Machine-learning estimates for possibly hypothetical materials (not first-principles results).

Crystal & Space group & Case & Theory & Heat capacity weighted anharmonic linewidth percent of frequency \\
\hline
Hf$_8$Ba$_{16}$S$_{35}$ & P1 & 300 K & ML-DFT-r2SCAN & 3.30 \\
Ag$_2$CdGe$_2$H$_2$S$_7$ & C2/c & 300 K & ML-DFT-r2SCAN & 6.75 \\